Within ML-DFT-r2SCAN, LaGdO2Te [I4mm] is found to have an electron effective mass m* of 3.8 m₀.
BaSrCuSi [R3m] was studied in ML-DFT-r2SCAN, where its bulk modulus equals 21.5 GPa.
Within ML-r2SCAN+rVV10, a neutral selenium vacancy in Ta2IrSe7 [C2/m] (Se-rich) is found to have a formation energy of 1.35 eV.
Within ML-DFT-r2SCAN, Pm3Lu3Co6Si11 [Pna2_1] (remark: 4f levels left out) is found to have an estimated bandgap of 0.00 eV.
Within ML-r2SCAN+U, Li4Mn3Sn(BO3)4 [P1] is found to have an electron effective mass m* of 1.41 m₀.
monolayer MoS2 supported on Cu3Au(111) was studied in ML-r2SCAN+rVV10 with HSE06 band edges (remark: this method failed a lab check), where its Schottky barrier to the conduction band equals 0.50 eV.
CsYO2 [R-3m] was studied in ML-DFT-HSE06, where its ε(0) equals 18.0.
Within ML-GW (G0W0 from r2SCAN), Al2P2O7F2 [P3] is found to have an estimated bandgap of 10.07 eV.
non-crystalline 80.2Al2O3·12.6MgO·7.2TiO2 was studied in ML-r2SCAN+rVV10 (remark: a learned potential made the glass), where its mass density equals 3.18 g cm⁻³.
Within ML-DFT-r2SCAN, a SrCaZr2Te2O12(101) slab [P4/nmm] is found to have an ionization energy of 5.89 eV.
The (1-21) surface of LiCu4AgB6S12 [P-1] (from the bulk band edges) was studied in ML-DFT-HSE06, where its ionization energy equals 6.02 eV.
amorphous La12Te72S16 was studied in ML-r2SCAN+rVV10 (remark: a learned potential made the glass), where its Young's modulus E equals 22.2 GPa.